{"formula": "AcCuSbH", "sg": "P3m1, #156", "xc": "ML-r2SCAN", "compression modulus [GPa]": 73}
{"formula": "Ti2Zn5Al intermetallic", "sg": "Pbam, #55", "xc": "ML-r2SCAN", "compression modulus [GPa]": 115}
{"formula": "Ni2GeCr2O8", "sg": "Cmce", "xc": "ML-r2SCAN+U", "compression modulus [GPa]": 194}
{"formula": "ZrSc10TiNi8", "sg": "P4/mmm", "xc": "ML-r2SCAN", "compression modulus [GPa]": 100}
{"formula": "Nb3Se5", "sg": "P1", "xc": "ML-r2SCAN+rVV10", "compression modulus [GPa]": 74}
{"formula": "barium hafnium tin oxide Ba3Hf12Sn10O37", "sg": "Im-3, #204", "xc": "ML-r2SCAN+rVV10", "compression modulus [GPa]": 118}
{"formula": "Pt2Te2Se", "sg": "Pnma, #62", "xc": "ML-r2SCAN+rVV10", "compression modulus [GPa]": 55}
{"formula": "silver cobalt sulfide AgCoS2", "sg": "P63/mmc, #194", "xc": "ML-r2SCAN+rVV10", "compression modulus [GPa]": 107}
{"formula": "Y4Sc4AgPd4 intermetallic", "sg": "P21/m, #11", "xc": "ML-r2SCAN", "compression modulus [GPa]": 76}
{"formula": "YSc2CaAs4", "sg": "P2/m", "xc": "ML-r2SCAN", "compression modulus [GPa]": 74}
{"formula": "Sc3Pd2Cu intermetallic", "sg": "P4/mmm, #123", "xc": "ML-r2SCAN", "compression modulus [GPa]": 112}
{"formula": "Sr6Yb3Y3Pb2S17", "sg": "I4/mmm", "xc": "ML-r2SCAN", "compression modulus [GPa]": 61}
{"formula": "Sb3NSe3", "sg": "P21/c, #14", "xc": "ML-r2SCAN", "compression modulus [GPa]": 17.2}
{"formula": "La9In18Fe3Sn4", "sg": "P-6m2", "xc": "ML-r2SCAN", "compression modulus [GPa]": 59}
{"formula": "barium aluminum oxide BaAl2O4", "sg": "P21, #4", "xc": "ML-r2SCAN", "compression modulus [GPa]": 83}
{"formula": "Ba2SiPtO6", "sg": "P31m", "xc": "ML-r2SCAN+U", "compression modulus [GPa]": 88}